These calculated values have been blurred a little, so none is exact

crystal  space group  system  functional  remark  result
bulk 2H-WS2  -  vacancy on the tungsten site paired with a missing tungsten atom  approximate HSE06  v_W–v_W(-2) may not be converged  binding energy evaluated at mid-gap 2.08 eV
ZrSiO4  I41/amd  0 state of S substituting O and migrating via a O vacancy, zircon-type  approximate r2SCAN  At the highest saddle the closed shell isn't the lowest electronic state  long-range migration barrier (in all three dimensions) 3.9 eV
hexagonal GaN  -  vacancy on the gallium site paired with an extra, interstitial hydrogen atom  approximate HSE06  -  complex binding energy, v_Ga(-3) + H_i(+1) → v_Ga–H_i(-2) 4.66 eV
β-Si3N4  -  C on the N site paired with a vacancy on the N site  approximate HSE06  -  (-1/-2) level measured from the valence band maximum 4.03 eV
diamond cubic Si  Fd-3m  complex of As replacing a Si atom and a C atom at an interstitial site  approximate HSE06  at or just beyond a band edge in HSE06  position of the +2/+1 level above the VBM 0.23 eV
fluorite CaF2  -  nearest-neighbour configuration of a vacancy left by a missing F atom and an empty F lattice site  approximate HSE06  -  binding energy when E_F lies at the host's own trapped hole's level -1.04 eV
hexagonal La2O3  -  Al_La-Ge_La pair  approximate HSE06  -  binding energy (positive if they attract) (Al_La(0) + Ge_La(-1) → Al_La–Ge_La(-1)) 1 eV
α-Al2O3  -  complex of an interstitial Cu atom and Mg substituting for Al at nearest-neighbour separation  approximate HSE06  Mg_Al–Cu_i(+2) can rearrange into a lower defect; Mg_Al–Cu_i can rearrange into a lower defect  binding energy associated with Mg_Al(-1) + Cu_i(+3) → Mg_Al–Cu_i(+2) 1.3 eV
polar orthorhombic HfO2  -  complex of a Si_Hf substitution and a Ta_Hf substitution  approximate HSE06  some electrons of Si_Hf–Ta_Hf(-4) may be the host's own; the host may rearrange around Si_Hf–Ta_Hf(-4)  energy released by the reaction Si_Hf(-2) + Ta_Hf(-2) → Si_Hf–Ta_Hf(-4) -0.07 eV
HfZrO4  Pc  lanthanum in place of one hafnium atom next to a hydrogen interstitial, an ordered alloy  approximate HSE06  the host may rearrange around La_Hf–H_i(+2); the host may rearrange around La_Hf(+1)  binding energy of the complex formed via La_Hf(+1) + H_i(+1) → La_Hf–H_i(+2) -0.33 eV
SiGe, ordered as zinc blende (the real alloy is random)  -  P_Ge substitutional defect and P on the Si sublattice on neighbouring sites  approximate HSE06  P_Ge–P_Si can rearrange into a lower defect; P_Si(+1) can rearrange into a lower defect  binding energy evaluated at mid-gap -0.6 eV
HfSiO4  I41/amd  0 state of Zn_int, zircon-type  approximate r2SCAN  -  migration barrier (along [0 0 1]) 0.55 eV
BeO  P63mc  F migration by the vacancy mechanism, wurtzite, on O's site, paired with a vacancy of O, charge +1  approximate HSE06  At the highest saddle the closed shell isn't the lowest electronic state  migration barrier (within the (0 0 1) plane) 4.52 eV
monoclinic ZrO2  -  indium atom occupying a zirconium site  approximate HSE06  -  0/-1 thermodynamic level (from VBM) 0.79 eV
bixbyite Y2O3  -  nearest-neighbour pair of substitutional Ca on the Y site and the Y monovacancy  approximate HSE06  the host may rearrange around Ca_Y–v_Y(0); the host may rearrange around Ca_Y–v_Y(-1)  (0/-1) level measured from the valence band maximum 1.39 eV
InGaZnO4  P2/m  first-neighbour pair formed by substitutional Ga on the Zn site and the In monovacancy, an ordered alloy  approximate HSE06  Ga_Zn–v_In(+2) can rearrange into a lower defect; the host may rearrange around Ga_Zn–v_In(+2); a lower state of Ga_Zn–v_In(+2) may be missing; Ga_Zn–v_In can rearrange into a lower defect; the host may rearrange around v_In(0)  binding energy (positive if they attract) (Ga_Zn(+1) + v_In(0) + h⁺ → Ga_Zn–v_In(+2)) 0.22 eV